Crystal; Method; Remark; Work of separation [J/m²]
CuPd(110) on V2C(110) (ζ-Fe2N structure); ML-r²SCAN+rVV10; this method failed a lab check; 3.91
Pd(111)/VB(101); ML-r²SCAN+rVV10; this method failed a lab check; 4.32
Nb(110)/MgF2(100); ML-r²SCAN+rVV10; this method failed a lab check; 0.68
Fe(110)/B-terminated VB2(0001); ML-r²SCAN+rVV10; this method failed a lab check; 5.05
V(110)/Ta2C(01−12); ML-r²SCAN+rVV10; this method failed a lab check; 4.46
Co(0001)/MgF2(101); ML-r²SCAN+rVV10; this method failed a lab check; 0.57
Ga(010)/SrVO3(110); ML-r²SCAN+rVV10; this method failed a lab check; 0.95
Zn(0001)/Ti-terminated CaTiO3(010); ML-r²SCAN+rVV10; this method failed a lab check; 0.68
In(101)/KCl(001); ML-r²SCAN+rVV10; this method failed a lab check; 0.25
W(110)/TaB(101); ML-r²SCAN+rVV10; this method failed a lab check; 5.09
Ca(001)/NaF(001); ML-r²SCAN+rVV10; this method failed a lab check; 0.27
RuAl(110) on TaN(10−10) (tungsten carbide structure); ML-r²SCAN+rVV10; this method failed a lab check; 2.85